Machine-learning estimates, not calculations

With ML-DFT-HSE06, we obtain for the yttrium-hydrogen pair (Y_Al–Hᵢ) in α-Al₂O₃ (remark: shallow levels aren't counted) a (−1/+1) CTL above the VBM of 5.42 eV.
With ML-estimated DFT-HSE06, we obtain for the beryllium-nitrogen pair (Be_Ga–Nᵢ) in monoclinic Ga₂O₃ (remark: shallow levels aren't counted) a (+1/+2) CTL above the VBM of 0.77 eV.
With ML-estimated DFT-HSE06, we obtain for the fluorine-nitrogen pair (Fᵢ–Nᵢ) in monoclinic HfO₂ (remark: shallow levels aren't counted) a (−4/−2) CTL above the VBM of 3.9 eV.
Calculations on the antimony-selenium pair (Sb_C–Se_Si) in 4H-SiC with surrogate DFT-HSE06 (remark: shallow levels aren't counted) yield a (+1/+2) CTL above the VBM of 1.3 eV.
Calculations on Na on Si's site next to interstitial Fe in diamond cubic Si (space group Fd-3m) with surrogate DFT-HSE06 (remark: shallow levels aren't counted) yield a (0/+1) CTL above the VBM of 0.38 eV.